Nb3Mg (space group Pm-3n), neutral V_Nb, Nb-rich regime | ML-DFT (r2SCAN) | defect formation enthalpy ΔHf 2.25 eV
CoAsC4 (space group P21/c) | ML-r²SCAN+U | bulk modulus 189 GPa
TaNi2 on a 4H-SiC (0001) substrate | ML-r²SCAN with HSE06 band edges (remark: this method failed a lab check) | n-type Schottky barrier height 1.42 eV
amorphous Zn66B22La12 oxynitride with 50% N | ML-r²SCAN with HSE06's shift (remark: a learned potential made the glass; this method failed a lab check) | estimated optical band gap (Tauc) 2.72 eV
NaLi2LaP2 (space group P-3m1), Cr on P's site | ML-r²SCAN+rVV10 with HSE06 band edges (remark: further charges may be stable) | (+/0) CTL above the VBM 0.56 eV
V on a β-Ga2O3 (-201) substrate | ML-r²SCAN with HSE06 band edges (remark: this method failed a lab check) | n-type Schottky barrier height -0.27 eV
Be2Zn7Ga2Te12 (space group C2) | ML-QSGW | estimated energy band gap 2.66 eV
non-crystalline silicon yttrium oxynitride (Si0.63Y0.37O1.105N0.473) | an ML model of a learned potential | dens. 3.70 g/cm³
Be6AsP3 (space group P-3m1), (10-13) surface | ML-DFT (r2SCAN) | γ_surf 0.48 J/m²
β-Al1.5In0.5O3/β-Ga2O3 on β-In0.25Ga1.75O3(−201) | an ML model of a dielectric-dependent hybrid with spin–orbit coupling (remark: this method failed a lab check) | conduction band lineup (β-Ga2O3 measured from β-Al1.5In0.5O3) -1.07 eV
Cs4VS5 (space group C2/m) | ML-GW (G₀W₀@r²SCAN) | estimated energy band gap 2.72 eV
Mo4MgF8(001) (space group P-1) | ML-DFT (r2SCAN) | ionization potential (IP) 5.05 eV